Calculated results with some random noise added

α-Al2O3, Ga on Al's site next to Ga on Al's site; approximate HSE06; binding energy (positive if they attract) (Ga_Al(0) + Ga_Al(+1) → Ga_Al–Ga_Al(+1)): 0.11 eV
litharge-type SnO, Na occupying one Sn site in the first coordination shell of Na at a site normally held by Sn; approximate HSE06; stabilization energy of the pair in Na_Sn(-1) + Na_Sn(-1) → Na_Sn–Na_Sn(-2): -0.58 eV